# Estimates from a network trained on simulations

## Sr₄Hf₁₅Al₂O₃₇ (P2₁/c)
ML-DFT-r2SCAN results
conduction-band effective mass: 2.18 m₀

## Zn₂TiSnN₄ (Cc)
ML-DFT-r2SCAN results
conduction-band effective mass: 0.36 m₀

## CsTlFe₂Br₈ (P1̄)
ML-r2SCAN+U+rVV10 results
conduction-band effective mass: 27.5 m₀

## Li₆HfMg₃Ge₂O₁₂ (P1̄)
ML-DFT-r2SCAN results
conduction-band effective mass: 0.52 m₀

## Rb₃AgCr₂O₈ (P1̄)
ML-DFT-r2SCAN results
conduction-band effective mass: 12.2 m₀

## BeIn₂Te₄ (I4̄)
ML-DFT-r2SCAN results
conduction-band effective mass: 0.33 m₀

## Na₆ZnBr₆Cl₂ (Fm3̄m)
ML-r2SCAN+rVV10 results
conduction-band effective mass: 0.42 m₀

## Ba₇IClF₁₂ (P6̄)
ML-DFT-r2SCAN results
conduction-band effective mass: 0.63 m₀

## CaCo₂Sb₂O₈ (Cmc2₁)
ML-r2SCAN+U results
conduction-band effective mass: 0.40 m₀

## C11H16FN3O6S2 (P-1)
ML-r2SCAN+rVV10 results
conduction-band effective mass: 9.2 m₀

## Ac2SnCl2 (P-3m1)
ML-r2SCAN+rVV10 results
conduction-band effective mass: 0.37 m₀

## Fe₃Se₄O₁₀Br₂ (C2/m)
ML-r2SCAN+U results
conduction-band effective mass: 10.6 m₀

## P₂VYS₅ (Pnma)
ML-DFT-r2SCAN results
conduction-band effective mass: 3.0 m₀

## Cs3SnF5 (Ibam)
ML-DFT-r2SCAN results
conduction-band effective mass: 1.16 m₀

## Na2CdCoO4 (I-4)
ML-r2SCAN+U results
conduction-band effective mass: 13.9 m₀

## Na5Se2S3 (P-62m)
ML-DFT-r2SCAN results
conduction-band effective mass: 0.35 m₀

## Cs₂Mg₂BiSbTe₆ (Cmc2₁), carriers: electrons
ML-HSE06 with spin-orbit coupling where it matters, over all directions results
conduction-band effective mass: 0.33 m₀

## KNaPtF₆ (P312)
ML-DFT-r2SCAN results
conduction-band effective mass: 16.7 m₀

## TiV₂MoO₁₀ (Pmn2₁)
ML-r2SCAN+U results
conduction-band effective mass: 1.14 m₀

## NaFeOF₂ (P3̄m1)
ML-r2SCAN+U results
conduction-band effective mass: 13.9 m₀

## NiPO3 (P1)
ML-r2SCAN+U results
conduction-band effective mass: 20.0 m₀

## LaVW2O8 (P2/c)
ML-r2SCAN+U results
conduction-band effective mass: 5.7 m₀

## TlCrGeCl₆ (Pm)
ML-r2SCAN+U+rVV10 results
conduction-band effective mass: 3.5 m₀

## Na₃Ce₂YSe₆ (C2/m)
ML-r2SCAN+rVV10 results
conduction-band effective mass: 3.9 m₀

## Cu₁₀Mn₂Sb₄Se₁₃ (I4̄2m)
ML-DFT-r2SCAN results
conduction-band effective mass: 0.60 m₀

## Ca₄Al₆PoO₁₂ (I4̄3m)
ML-DFT-r2SCAN results
conduction-band effective mass: 0.39 m₀

## C₂₀H₄₀CoN₄O₁₂ (P1̄)
ML-DFT-r2SCAN results
conduction-band effective mass: 21.7 m₀

## RbBr·H₂O (Pmma)
ML-r2SCAN+rVV10 results
conduction-band effective mass: 0.39 m₀

## VAgO₃F₆ (Cmmm)
ML-r2SCAN+rVV10 results
conduction-band effective mass: 7.3 m₀

## Ba₄Mn₃TiO₁₂ (R3̄m)
ML-r2SCAN+U results
conduction-band effective mass: 11.3 m₀

## Pb₂GeO₄ (Ama2)
ML-DFT-r2SCAN results
conduction-band effective mass: 0.70 m₀

## Cd₃(AsO₄)Br (P2₁3)
ML-DFT-r2SCAN results
conduction-band effective mass: 0.66 m₀